Task: estimate the ML-r2SCAN result for non-crystalline silicon magnesium oxynitride (Mg/(Si+Mg) = 0.14, N/(N+O) = 0.4) (remark: a learned potential made the glass).
Answer: per-atom formation energy -2.08 eV per atom

Q: What does ML-r2SCAN give for amorphous La50As42Ta8 oxide (remark: a learned potential made the glass)?
A: The per-atom formation energy is -2.93 eV per atom.

Task: estimate the ML-r²SCAN+D3 result for non-crystalline Ge$_{0.44}$Si$_{0.17}$Sb$_{0.04}$Te$_{0.24}$S$_{0.11}$ (remark: a learned potential made the glass).
Answer: per-atom formation energy 0.01 eV per atom

Task: estimate the ML-r2SCAN result for amorphous S89Ca9Ti2 oxynitride with 39% N (remark: a learned potential made the glass).
Answer: per-atom formation energy -1.47 eV per atom

Task: estimate the ML-r2SCAN result for non-crystalline lanthanum silicon oxynitride (Si/(La+Si) = 0.44, N/(N+O) = 0.4) (remark: a learned potential made the glass).
Answer: per-atom formation energy -2.58 eV per atom

Q: What does ML-r²SCAN+D3 give for amorphous Ge11Si17Te72 (remark: a learned potential made the glass)?
A: The per-atom formation energy is 0.05 eV per atom.

Q: What does ML-r2SCAN give for amorphous Os59Si41 oxynitride with 36% N (remark: a learned potential made the glass)?
A: The per-atom formation energy is -1.72 eV per atom.

Task: estimate the ML-r²SCAN+D3 result for non-crystalline Ge$_{0.34}$S$_{0.66}$ (remark: a learned potential made the glass).
Answer: per-atom formation energy -0.27 eV per atom

Q: What does ML-r²SCAN+D3 give for non-crystalline Sb$_{0.16}$Te$_{0.27}$Se$_{0.57}$ (remark: a learned potential made the glass)?
A: The per-atom formation energy is -0.01 eV per atom.

Q: What does ML-r2SCAN give for non-crystalline silicon magnesium oxynitride (Mg/(Si+Mg) = 0.39, N/(N+O) = 0.32) (remark: a learned potential made the glass)?
A: The per-atom formation energy is -2.28 eV per atom.

Q: What does ML-r²SCAN+D3 give for amorphous Ge36Si18S46 (remark: a learned potential made the glass)?
A: The per-atom formation energy is -0.26 eV per atom.

Task: estimate the ML-r2SCAN result for non-crystalline titanium tantalum scandium oxynitride (Ta/(Ti+Ta+Sc) = 0.46, Sc/(Ti+Ta+Sc) = 0.08, N/(N+O) = 0.4) (remark: a learned potential made the glass).
Answer: per-atom formation energy -2.03 eV per atom

Task: estimate the ML-r²SCAN+D3 result for non-crystalline Ca$_{0.14}$As$_{0.08}$Sb$_{0.3}$Se$_{0.48}$ (remark: a learned potential made the glass).
Answer: per-atom formation energy -0.44 eV per atom

Task: estimate the ML-r2SCAN result for non-crystalline Al$_{0.69}$Si$_{0.23}$Ti$_{0.08}$O$_{1.66}$ (remark: a learned potential made the glass).
Answer: per-atom formation energy -3.08 eV per atom

Q: What does ML-r2SCAN give for non-crystalline Al$_{0.66}$Ta$_{0.22}$Si$_{0.12}$O$_{1.78}$ (remark: a learned potential made the glass)?
A: The per-atom formation energy is -3.05 eV per atom.

Q: What does ML-r²SCAN+D3 give for non-crystalline Ga$_{0.24}$Ge$_{0.08}$Sb$_{0.2}$S$_{0.48}$ (remark: a learned potential made the glass)?
A: The per-atom formation energy is -0.40 eV per atom.